# Values estimated by a neural network for known or invented materials (not simulated directly)

[ML-HSE06+SOC] InAs0.8125Sb0.1875/In0.5Al0.5As0.625Sb0.375 on InP(110) (remark: this method failed a lab check): electron barrier from the first layer into the second = 0.74 eV
[ML-HSE06+SOC] interface of GaSb with In₀.₇₅Al₀.₂₅As on a (110) GaSb substrate (remark: this method failed a lab check): electron barrier from the first layer into the second = -0.73 eV
[ML-HSE06+SOC] interface of In₀.₆₈₇₅Al₀.₃₁₂₅As₀.₇₅P₀.₂₅ with AlAs₀.₆₂₅Sb₀.₃₇₅ on a (001) InP substrate (remark: this method failed a lab check): electron barrier from the first layer into the second = 0.46 eV
[ML-HSE06+SOC] interface of Zn₀.₁₂₅Cd₀.₈₇₅S₀.₂₅Se₀.₇₅ with Zn₀.₃₁₂₅Mg₀.₆₈₇₅Se₀.₄₃₇₅Te₀.₅₆₂₅ on a (001) InP substrate (remark: this method failed a lab check): electron barrier from the first layer into the second = 1.25 eV
[ML-HSE06+SOC] AlAs0.5625P0.4375/Al0.25Ga0.75As0.0625Sb0.9375 on AlAs0.55Sb0.45(110) (remark: this method failed a lab check): electron barrier from the first layer into the second = 0.37 eV
[ML-HSE06+SOC] interface of InAs₀.₀₆₂₅P₀.₉₃₇₅ with MgS₀.₅Se₀.₂₅Te₀.₂₅ on a (110) InAs₀.₃₁₂₅P₀.₆₈₇₅ substrate (remark: this method failed a lab check): electron barrier from the first layer into the second = 0.92 eV
[ML-HSE06+SOC] Si0.9375Sn0.0625/In0.4375Al0.4375Ga0.125P on Ge(001) (remark: this method failed a lab check): electron barrier from the first layer into the second = 0.58 eV
[ML-HSE06+SOC] interface of Mg₀.₃₇₅Cd₀.₀₆₂₅Zn₀.₅₆₂₅O with AlN on a (0001) In₀.₃₁₂₅Ga₀.₆₈₇₅N substrate (remark: this method failed a lab check): electron barrier from the first layer into the second = 1.20 eV
[ML-HSE06+SOC] interface of GaAs₀.₆₈₇₅P₀.₁₈₇₅Sb₀.₁₂₅ with AlAs on a (001) Ge substrate (remark: this method failed a lab check): electron barrier from the first layer into the second = -0.01 eV
[ML-HSE06+SOC] interface of GaSb with Al₀.₆₂₅Ga₀.₃₇₅Sb on a (001) InP substrate (remark: this method failed a lab check): electron barrier from the first layer into the second = -0.03 eV
[ML-HSE06+SOC] In0.3125Al0.6875As0.1875P0.8125/Al0.8125Ga0.1875As0.5P0.5 on InP(110) (remark: this method failed a lab check): electron barrier from the first layer into the second = -0.07 eV
[ML-HSE06+SOC] Zn0.5Cd0.5Se/Zn0.625Mg0.375Se0.75Te0.25 on GaSb(001) (remark: this method failed a lab check): electron barrier from the first layer into the second = 0.59 eV
[ML-HSE06+SOC] interface of GaP₀.₆₈₇₅Sb₀.₃₁₂₅ with Hg₀.₃₁₂₅Mg₀.₆₈₇₅S₀.₆₂₅Te₀.₃₇₅ on a (001) InP substrate (remark: this method failed a lab check): electron barrier from the first layer into the second = -0.25 eV
[ML-HSE06+SOC] Al0.8125Ga0.1875Sb/In0.8125Ga0.1875P0.75Sb0.25 on GaSb(110) (remark: this method failed a lab check): electron barrier from the first layer into the second = -1.10 eV
[ML-HSE06+SOC] interface of In₀.₅Al₀.₅As₀.₆₂₅P₀.₃₇₅ with In₀.₅₆₂₅Al₀.₄₃₇₅As on a (001) AlAs₀.₃₇₅Sb₀.₆₂₅ substrate (remark: this method failed a lab check): electron barrier from the first layer into the second = -0.23 eV
[ML-HSE06+SOC] interface of In₀.₄₃₇₅Ga₀.₅₆₂₅As₀.₄₃₇₅Sb₀.₅₆₂₅ with In₀.₃₁₂₅Al₀.₆₈₇₅As₀.₉₃₇₅P₀.₀₆₂₅ on a (001) InAs₀.₁₂₅P₀.₈₇₅ substrate (remark: this method failed a lab check): electron barrier from the first layer into the second = 0.44 eV
[ML-HSE06+SOC] interface of In₀.₈₇₅Ga₀.₁₂₅As₀.₅Sb₀.₅ with In₀.₁₈₇₅Al₀.₂₅Ga₀.₅₆₂₅As₀.₃₁₂₅Sb₀.₆₈₇₅ on a (001) InAs substrate (remark: this method failed a lab check): electron barrier from the first layer into the second = 0.50 eV
[ML-HSE06+SOC] interface of GaN with In₀.₁₈₇₅Al₀.₅Ga₀.₃₁₂₅N on a (0001) Al₀.₈₇₅Ga₀.₁₂₅N substrate (remark: this method failed a lab check): electron barrier from the first layer into the second = -0.08 eV
[ML-HSE06+SOC] interface of Al₀.₅Ga₀.₅As with In₀.₄₃₇₅Ga₀.₅₆₂₅P on a (001) GaAs substrate (remark: this method failed a lab check): electron barrier from the first layer into the second = -0.18 eV
[ML-HSE06+SOC] Al0.5625Ga0.4375As0.75P0.25/Al0.625Ga0.375As0.125P0.875 on GaAs(110) (remark: this method failed a lab check): electron barrier from the first layer into the second = -0.22 eV
[ML-HSE06+SOC] interface of In₀.₈₁₂₅Ga₀.₁₈₇₅As₀.₇₅Sb₀.₂₅ with In₀.₃₁₂₅Al₀.₆₈₇₅As on a (001) InAs substrate (remark: this method failed a lab check): electron barrier from the first layer into the second = 0.78 eV
[ML-HSE06+SOC] Hg0.6875Zn0.25Cd0.0625Te/CdTe on CdTe(001) (remark: this method failed a lab check): electron barrier from the first layer into the second = 0.74 eV
[ML-HSE06+SOC] interface of Cd₀.₃₇₅Mg₀.₆₂₅Se with In₀.₁₈₇₅Ga₀.₈₁₂₅As₀.₇₅Sb₀.₂₅ on a (001) InAs substrate (remark: this method failed a lab check): electron barrier from the first layer into the second = -0.60 eV
[ML-HSE06+SOC] interface of InAs with In₀.₈₁₂₅Ga₀.₁₈₇₅As₀.₄₃₇₅Sb₀.₅₆₂₅ on a (001) GaSb substrate (remark: this method failed a lab check): electron barrier from the first layer into the second = 0.34 eV